Estimates for ideal, clean interfaces

At the ML-predicted r2SCAN+rVV10 level, a TiGa3 (112)/NiSb (10-10) stack shows an ideal work of separation (W_sep) of 1.58 J/m2.